Machine-learning estimates, not calculations

We ran estimated r²SCAN+rVV10 on a NbSb2(20-1) [C2/m]/WSi2(001) [I4/mmm] stack and found that its work of separation is 1.77 J m-2. When a TlAlF4(001) [P4/mmm]/GeAsSe(001) [Pnna] stack is calculated with estimated r²SCAN+rVV10, the work of separation is 0.2 J m-2. We ran estimated r²SCAN+rVV10 on Pbca PdSe2(001) on Fm-3m CaSe(100) and found that its work of separation is 0.55 J m-2. We ran estimated r²SCAN+rVV10 on a Cr3C2(001) [Pnma]/SrNbO3(100) [Pnma] stack and found that its work of separation is 2.93 J m-2. We ran estimated r²SCAN+rVV10 on Pnnm CuSe2(010) on R-3m Bi3Se4(0001) and found that its work of separation is 0.3 J m-2. When Rh(001)/AlF3(01−12) is calculated with estimated r²SCAN+rVV10 (remark: this method failed a lab check: a work of adhesion's change between two substrates), the work of separation is 0.45 J m-2. We ran estimated r²SCAN+rVV10 on an AuSn4(010) [Ccce]/AgScO2(01-12) [R-3m] stack (remark: this method failed a lab check: work of separation) and found that its work of separation is 0.73 J m-2. When a Ti3AlN(110) [Pm-3m]/Ti2C(110) [Fd-3m] stack is calculated with estimated r²SCAN+rVV10, the work of separation is 4.49 J m-2.